Surrogate-model predictions

Calculations on a H atom at an interstitial site beside an extra, interstitial Ga atom in wurtzite GaN with ML-HSE06 yield a charge-conserving binding energy for Ga_i(+3) + H_i(+1) → Ga_i–H_i(+4) of -0.98 eV.
With ML-estimated HSE06, we obtain for a nearest-neighbor pair of a Hf_In substitution and cadmium replacing an indium atom in bixbyite In2O3 in Ia-3 (remark: shallow levels aren't counted) a ε(+1/0) − E_V of 0.41 eV.